Throughout this document, values are a machine-learned model's estimates of what the named functional would produce, not calculations or measurements. Some random noise has been added.

Here the neutral-state binding energy for substitutional Co on the Ti site and the V_Ti defect in adjacent positions in the anatase TiO2 lattice is given by estimated HSE06 as -0.4 eV.
The estimated HSE06 result for the binding energy (energy released when two neutral defects form a neutral pair) of a defect pair in bulk 2H-WSe2 with Bi substituting for Se next to a single H atom replacing Se is 0.7 eV.
What does estimated HSE06 give for the complex binding energy (sum of the two neutral formation energies minus that of the neutral pair) of substitutional Al on the Si site as a nearest neighbour of Sr on the Si sublattice in ZrSiO4? about 0.9 eV.
As for Te occupying one O site as a nearest neighbour of the Te-on-O substitution in La2O3, the neutral-pair binding energy with estimated HSE06 comes out at -0.87 eV.
Applied to CeO2 with one Bi atom in place of a host Ce atom sitting right next to interstitial N (remark: all defects neutral), estimated HSE06 gives the pair binding energy as 2.6 eV.
Evaluating the pair binding strength (energy by which the neutral pair lies below its separate neutral constituents) for a defect pair in wurtzite BeO with a vacant Be site next to the Cr_Be substitutional defect with estimated HSE06 gives 8.17 eV.
Our estimated HSE06 estimate of the pair binding energy (energy of the isolated neutral defects minus that of the neutral pair) for a pair of adjacent defects in ZrSiO4 comprising one F atom in an interstitial position and an interstitial Hf atom is about 6.55 eV.
Estimated HSE06 | the nearest-neighbour configuration of a single In vacancy and a single Cu atom replacing In in In2O3 (Ia-3) | defect binding energy (pair and separate parts all uncharged, positive means bound) | 0.70 eV
For a system consisting of vanadium on the Mg sublattice and S at a site normally held by O side by side in rock-salt MgO (remark: all defects neutral), the estimated HSE06 pairwise binding energy is about 0.3 eV.
The estimated HSE06 number for the pair stabilization energy (energy saved by combining two neutral defects into a neutral complex) of the 1NN complex of W at an interstitial site with interstitial Pt in Sc2O3 (Ia-3) is about 1.79 eV.
The defect-defect binding energy for the Re-on-Te substitution next to one Ru atom adsorbed on the sheet in monolayer MoTe2 (remark: all defects neutral), according to estimated HSE06, is 1.5 eV.
Property: association energy (energy released on pairing, with all species neutral); system: Al2O3 (C2/m) with a single O vacancy sitting right next to Ni at an interstitial site; estimated HSE06 value: 3.7 eV.
